Output of a DFT surrogate (not first-principles results):

[ML-r2SCAN+rVV10] Ba6AgN2 [C2/m]: vt = 1.15 km/s